# A fitted model's guesses (not first-principles results)

According to ML-r2SCAN, C<sub>2</sub>Ga<sub>4</sub>Nb<sub>9</sub>Ti<sub>4</sub> (Pmmm) has an estimated bandgap energy of 0.0 eV.

According to ML-r2SCAN+rVV10, Cl<sub>5</sub>Hg<sub>2</sub>U (I4/mmm) has an estimated bandgap energy of 0.0 eV.

According to ML-r2SCAN, K<sub>3</sub>Nb<sub>8</sub>O<sub>21</sub> (P6<sub>3</sub>/mcm) has an estimated bandgap energy of 0.0 eV.

At the ML-r2SCAN level, F<sub>7</sub>NbRb<sub>3</sub> (P-1) shows an estimated bandgap energy of 0.9 eV.

According to ML-r2SCAN+rVV10, Nb<sub>4</sub>Se<sub>9</sub> (Amm2) has an estimated bandgap energy of 0.0 eV.

At the ML-r2SCAN level, N<sub>40</sub>Nb<sub>31</sub>RuSc<sub>8</sub> (P4/m) shows an estimated bandgap energy of 0.0 eV.

According to ML-r2SCAN+rVV10, C16H12Cl2B4Sn (P-1) has an estimated bandgap energy of 2.6 eV.

According to ML-r2SCAN+rVV10, HgSe<sub>26</sub>Sn<sub>13</sub> (R-3) has an estimated bandgap energy of 0.0 eV.